Surrogate-model predictions

CuAu(101) on SiO2(111) (α-cristobalite structure)
functional: ML-estimated r²SCAN+rVV10
remark: this method failed a lab check: a work of adhesion's change between two substrates
work of separation (WoS): 0.51 J m-2

Pnma Ir2Si(010) on R3m RbIO3(11-20)
functional: ML-estimated r²SCAN+rVV10
remark: this method failed a lab check: work of separation
work of interfacial separation: 1.06 J m-2

Fm-3m Rb2Se(110) on P63/mmc YSF(10-10)
functional: ML-estimated r²SCAN+rVV10
work of interfacial separation: 0.63 J m-2

Co2Al9 (101) [P21/c] covered by Co (10-10) [P63/mmc]
functional: ML-estimated r²SCAN+rVV10
work of interfacial separation: 3.82 J m-2

CoPt (101) [P4/mmm] covered by Ti2C (111) [Fd-3m]
functional: ML-estimated r²SCAN+rVV10
work of interfacial separation: 5.2 J m-2

BN (100) [F-43m] covered by ZrN (100) [Fm-3m]
functional: ML-estimated r²SCAN+rVV10
remark: this method failed a lab check: work of separation
work of interfacial separation: 2.66 J m-2

P63/mmc Zr2InN(0001) on Fm-3m ZrC(100)
functional: ML-estimated r²SCAN+rVV10
work of interfacial separation: 3.33 J m-2

Pt6Si5 (001) [P21/m] covered by Pt (110) [Fm-3m]
functional: ML-estimated r²SCAN+rVV10
work of interfacial separation: 4.54 J m-2